These calculated values have been blurred a little, so none is exact

Formula & Space group & Case & Theory & Complex binding energy for neutral defects (isolated defects minus complex) [eV] \\
\hline
o-hafnium dioxide & Pca2$_1$, #29 & pair made of C replacing O and Ta replacing Hf & approximate HSE & 3 \\